La5Ga2Si8P2Ir10Pt7 (Pm) was studied in ML-r2SCAN, where its figure of merit ρ_0λ equals 30.9 ×10⁻¹⁶ Ω m².
La6Cu12Si3Ge (P21/m) was studied in ML-r2SCAN, where its figure of merit ρ_0λ equals 29.4 ×10⁻¹⁶ Ω m².
URhGe3 (I4mm) was studied in ML-r2SCAN, where its figure of merit ρ_0λ equals 30.0 ×10⁻¹⁶ Ω m².
Within ML-r2SCAN, ZrTa2PbC2 (P-3m1) is found to have a figure of merit ρ_0λ of 15.7 ×10⁻¹⁶ Ω m².
Within ML-r2SCAN, Y5Ru4Rh (P4/mmm) is found to have a figure of merit ρ_0λ of 10.7 ×10⁻¹⁶ Ω m².
Within ML-r2SCAN, CaScV2Co6Si9 (P4/nmm) is found to have a figure of merit ρ_0λ of 25.2 ×10⁻¹⁶ Ω m².
Within ML-r2SCAN, V5OsMo6 (Immm) is found to have a figure of merit ρ_0λ of 8.6 ×10⁻¹⁶ Ω m².
Within ML-r2SCAN, La2CoInSn4 (Amm2) is found to have a figure of merit ρ_0λ of 43.7 ×10⁻¹⁶ Ω m².
Sr3La3Ag20Au10 (P-62c) was studied in ML-r2SCAN, where its figure of merit ρ_0λ equals 21.1 ×10⁻¹⁶ Ω m².
La6FrAs3N2 (C2/m) was studied in ML-r²SCAN+rVV10, where its figure of merit ρ_0λ equals 41.0 ×10⁻¹⁶ Ω m².
Ca2Pd4Rh3Si (P-4m2) was studied in ML-r2SCAN, where its figure of merit ρ_0λ equals 16.2 ×10⁻¹⁶ Ω m².
YScMn5B2C2 (Fmmm) was studied in ML-r2SCAN, where its figure of merit ρ_0λ equals 28.2 ×10⁻¹⁶ Ω m².
Within ML-r2SCAN, SrAc3ThGe5 (P1) is found to have a figure of merit ρ_0λ of 40.3 ×10⁻¹⁶ Ω m².
Within ML-r2SCAN, Y4HfZn2Si3 (P4mm) is found to have a figure of merit ρ_0λ of 27.7 ×10⁻¹⁶ Ω m².
PdPtAu14 (Amm2) was studied in ML-r2SCAN, where its figure of merit ρ_0λ equals 11.2 ×10⁻¹⁶ Ω m².
Within ML-r2SCAN, Nd2Al4Cu5Au13 (P-3m1) is found to have a figure of merit ρ_0λ of 16.2 ×10⁻¹⁶ Ω m².
Mo6RhIn2 (P-62m) was studied in ML-r2SCAN, where its figure of merit ρ_0λ equals 15.7 ×10⁻¹⁶ Ω m².
Within ML-r2SCAN, Y6InAs2S3 (C2/m) is found to have a figure of merit ρ_0λ of 29.4 ×10⁻¹⁶ Ω m².
Sc2NbN (P63/mmc) was studied in ML-r2SCAN, where its figure of merit ρ_0λ equals 20.1 ×10⁻¹⁶ Ω m².
In5O8 (P63mc) was studied in ML-r2SCAN, where its figure of merit ρ_0λ equals 82 ×10⁻¹⁶ Ω m².
Within ML-r²SCAN+rVV10, Rb2LiCrSe4 (Fddd) is found to have a figure of merit ρ_0λ of 94 ×10⁻¹⁶ Ω m².
CaLuPt2Cu (I-4m2) was studied in ML-r2SCAN, where its figure of merit ρ_0λ equals 17.7 ×10⁻¹⁶ Ω m².
Within ML-r2SCAN, Tb4IrGe (F-43m) is found to have a figure of merit ρ_0λ of 41.4 ×10⁻¹⁶ Ω m².
Sr2Pd4ZnGe3 (P-4m2) was studied in ML-r2SCAN, where its figure of merit ρ_0λ equals 13.6 ×10⁻¹⁶ Ω m².
NbV2O6 (Cmcm) was studied in ML-r2SCAN, where its figure of merit ρ_0λ equals 89 ×10⁻¹⁶ Ω m².
Within ML-r2SCAN, Cu3Sn4 (C2/m) is found to have a figure of merit ρ_0λ of 11.1 ×10⁻¹⁶ Ω m².
La8Ge3Ir9Pd4 (Imm2) was studied in ML-r2SCAN, where its figure of merit ρ_0λ equals 34.8 ×10⁻¹⁶ Ω m².
Sr4Ga5Sn4Ge4Bi5 (P1) was studied in ML-r²SCAN+rVV10, where its figure of merit ρ_0λ equals 50.3 ×10⁻¹⁶ Ω m².
YTi2Co2 (I4/mmm) was studied in ML-r2SCAN, where its figure of merit ρ_0λ equals 13.9 ×10⁻¹⁶ Ω m².
Within ML-r2SCAN, Ba7Sr7Sc6Pt6 (P2/m) is found to have a figure of merit ρ_0λ of 56.8 ×10⁻¹⁶ Ω m².
EuLuGeSe3 (Pbam) was studied in ML-r²SCAN+rVV10, where its figure of merit ρ_0λ equals 317 ×10⁻¹⁶ Ω m².
BaSi4Mo8RuPt2 (I4/mmm) was studied in ML-r2SCAN, where its figure of merit ρ_0λ equals 19.6 ×10⁻¹⁶ Ω m².